Ca3Ga2Si3O12 (Ia-3d), (110) surface / ML-r²SCAN / E$_{surf}$ 1.80 J/m2